{"compound": "cubic Mg4Pt3Ni", "space_group": "Im-3m", "method": "ML-r2SCAN", "bulk modulus B [GPa]": 127}
{"compound": "SiGe3 with an amorphous Mg2Nb2O7 overlayer", "method": "ML-r2SCAN with hybrid band edges", "remark": "a learned potential made the glass; this method failed a lab check", "conduction band offset (barrier for electrons) [eV]": 1.4}